Surrogate-model predictions

beta-gallia, Re-Na pair (Re_Ga–Na_Ga)
functional: surrogate HSE06
remark: shallow levels aren't counted
(0/1-) acceptor level below the conduction band: 0.9 eV

α-aluminium oxide, Cu-Fe pair (Cuᵢ–Fe_Al)
functional: surrogate HSE06
remark: shallow levels aren't counted
(0/1-) acceptor level below the conduction band: 1.45 eV